Estimates from a network trained on simulations for materials that may not exist (not calculations)

At the ML-r²SCAN+rVV10 level, ammonium dithiocarbamate in Pca2_1 shows an effective mass of electrons of 1.52 m0.